La$_{2}$Pd$_{4}$Zn$_{3}$(011) (Cmce) | ML-r2SCAN | surface energy 1.13 J m⁻²
CaYCrTiO6 (P21), (100) surface | ML-r2SCAN+U | surface energy 1.52 J m⁻²
ordered Cs$_{0.25}$Na$_{0.75}$As$_{2}$F$_{7}$ (P1) | ML-r2SCAN | effective mass (holes) 13.6 m_0
CdZnTe2 (P3m1), In on Cd's site | ML-HSE06 (remark: further charges may be stable) | transition level ε(0/1+) measured from the VBM 1.67 eV
CuPd(110) coating on zinc blende-type SiC(110) | ML-r2SCAN+rVV10 with HSE06 band edges | n-type Schottky barrier 0.79 eV
Li$_{2}$TeCl$_{6}$ (P2$_{1}$/c) | ML-HSE06 | estimated band-gap energy 3.64 eV
Sr8In16TeAs7Pt8 (I4mm) | ML-HSE06 | estimated band-gap energy 0.00 eV
Ba$_{3}$VO$_{5}$ (P4/ncc) | ML-r2SCAN+U | shear modulus μ 31.9 GPa
Lu$_{5}$MgSc$_{5}$SiO$_{18}$ (Cm) | ML-r2SCANh | ε$_{s}$ 13.6
AlSb$_{0.6875}$As$_{0.3125}$/Ga$_{0.125}$In$_{0.875}$As heterojunction (substrate: GaSb(001)) | ML-HSE06 with spin–orbit coupling (remark: this method failed a lab check) | conduction band offset ΔE$_{c}$ (positive if lower in AlAs$_{0.3125}$Sb$_{0.6875}$) -1.19 eV
Cs2KPuO5 (Immm), at 300 K | ML-r2SCAN | κ$_{lat}$ without phonon-isotope scattering 1.28 W/m·K
Tl$_{5}$As$_{2}$Br$_{12}$ (R$\bar{3}$m) | ML-r2SCAN+rVV10 (remark: without LO-TO splitting) | maximum zone-center phonon frequency (no LO-TO splitting) 215 cm-1